{"formula": "Si13Sn2Au3Se6", "sg": "P-6c2, #188", "xc": "ML-r2SCAN+rVV10", "equivalent Debye temperature for the first phonon frequency moment [K]": 431}
{"formula": "Ba2AlNbO6", "sg": "P4/mmm", "xc": "ML-r2SCAN shifted to the HSE06 gap", "limiting efficiency of a 0.5-micrometre-thick solar cell based on the direct absorption spectrum [%]": 0.5}
{"formula": "Si/Si0.96875Ge0.03125 heterojunction, pseudomorphic on Si0.375Ge0.625(001)", "xc": "ML-HSE06 with spin–orbit coupling", "predicted bandgap of Si [eV]": 0.68}
{"formula": "ZrNbMnRu", "sg": "P4mm, #99", "xc": "ML-r2SCAN meta-GGA", "ρλ along the most favorable axis [×10⁻¹⁶ Ω m²]": 17.6}
{"formula": "LiPbPS4", "sg": "I41/acd, #142", "case": "calculated at 300 K", "xc": "ML-r2SCAN meta-GGA", "cutoff frequency for 90% of the phonon heat transport [cm^-1]": 96}
{"formula": "RaBr2F8", "sg": "P-1, #2", "xc": "ML-r2SCAN+rVV10 shifted to the HSE06 gap", "refractive index n (λ → ∞)": 1.68}
{"formula": "BaMg2Si2", "sg": "Cm", "xc": "ML-r2SCAN meta-GGA", "root-mean-square Fermi velocity [×10⁵ m/s]": 3.96}
{"formula": "LaRu2SbN", "sg": "Cmcm, #63", "xc": "ML-r2SCAN meta-GGA", "reflectance (λ = 450 nm) [%]": 48.1}
{"formula": "NaGaH3BP2O10", "sg": "C2/c, #15", "xc": "ML-r2SCAN shifted to the HSE06 gap", "index of refraction at 589 nm": 1.59}
{"formula": "Sr2NiAl4Si2", "sg": "I4/mmm", "xc": "ML-r2SCAN meta-GGA", "reflectance (λ = 633 nm) [%]": 47.4}
{"formula": "SnSb2O4", "sg": "Cmc21", "case": "at 300 K", "xc": "ML-r2SCAN meta-GGA", "κph with boundary scattering for 100 nm grains [W/(m·K)]": 1.40}
{"formula": "LiAg3TiC4", "sg": "P-43m, #215", "xc": "ML-r2SCAN meta-GGA", "ρλ [×10⁻¹⁶ Ω m²]": 23.8}
{"formula": "LaFe4Sn2", "sg": "P21/m, #11", "xc": "ML-r2SCAN meta-GGA", "absorptive part ε2 of the complex permittivity for 633 nm light": 17.4}
{"formula": "BaSr3Mg7In3Pt3", "sg": "R-3", "xc": "ML-r2SCAN meta-GGA", "reflectance (λ = 450 nm) [%]": 54.5}
{"formula": "Mo2SbO2", "sg": "P21/m, #11", "xc": "ML-r2SCAN meta-GGA", "longitudinal acoustic velocity [km/s]": 5.03}
{"formula": "Cs2TeBr4Cl2", "sg": "I-42m, #121", "xc": "ML-r2SCAN+rVV10", "volume [Å^3/atom]": 35.1}
{"formula": "BaPdSnSb", "sg": "Cmcm, #63", "xc": "ML-r2SCAN+rVV10", "average interband ε₂ between 800 and 2500 nm": 26.6}
{"formula": "Mn2Nb5O16", "sg": "Fdd2, #43", "xc": "ML-r2SCAN+U", "predicted derivative of the band gap with respect to ln V [eV]": -0.51}
{"formula": "Ca2Cu3B4As3S17", "sg": "P42/mnm, #136", "xc": "ML-r2SCAN meta-GGA", "electron polaron effective mass [mₑ]": 1.70}
{"formula": "Ra3As2S8", "sg": "P-3m1, #164", "xc": "ML-r2SCAN+rVV10 shifted to the HSE06 gap", "direct contribution to the absorption coefficient at 589 nm [per μm]": 0.0}
{"formula": "CdLaAlS4", "sg": "Imma", "xc": "ML-r2SCAN meta-GGA", "phonon free energy Fph(298 K) [meV/atom]": -13}
{"formula": "Sc6TeO12", "sg": "R-3, #148", "xc": "ML-r2SCAN meta-GGA", "longitudinal acoustic velocity [km/s]": 8.13}
{"formula": "Lu2Zn4Te2Se5", "sg": "P-1, #2", "case": "calculated at 300 K", "xc": "ML-r2SCAN+rVV10", "κ_lat [W/(m·K)]": 2.39}
{"formula": "Ag3Bi3ZrS8", "sg": "R-3m", "xc": "ML-r2SCAN shifted to the HSE06 gap", "refractive index along the c axis at 589 nm": 3.97}
{"formula": "F3H8ON2", "sg": "Fdd2", "xc": "ML-r2SCAN+rVV10 shifted to the HSE06 gap", "refractive index along the c axis at 589 nm": 1.41}
{"formula": "Sc3V11C12", "sg": "C2/m, #12", "xc": "ML-r2SCAN meta-GGA", "L* value": 74.9}
{"formula": "ScAsSe", "sg": "P4/nmm, #129", "xc": "ML-r2SCAN meta-GGA", "Fermi-level DOS including spin-orbit effects [per eV per atom]": 0.182}
{"formula": "C6H3Cl3N2", "sg": "Pca21", "xc": "ML-r2SCAN meta-GGA", "bandgap (r2SCAN, SOC not included) [eV]": 3.55}
{"formula": "H2Ta4O11", "sg": "R-3c", "xc": "ML-r2SCAN meta-GGA", "Eb (electron polaron) [meV]": 287}
{"formula": "Mg3Mn10Cd2", "sg": "R-3m, #166", "xc": "ML-r2SCAN meta-GGA", "P(EF) [%]": -8}
{"formula": "Cs2ThTe3", "sg": "C2/m, #12", "xc": "ML-r2SCAN with spin–orbit coupling", "spin-orbit-induced spin splitting in the valence band [meV]": 0.00}
{"formula": "Ti3Au2Sc3", "sg": "Immm, #71", "xc": "ML-r2SCAN meta-GGA", "ε2 at 1.5 eV excluding the intraband (Drude) term": 25.4}